# Properties predicted by machine learning for known or invented materials (not simulated directly)

the thorium dioxide (110)/tin telluride (100) heterojunction was studied in ML-r2SCAN+rVV10 with HSE06 band edges, where its valence offset (film less substrate) equals -3.62 eV.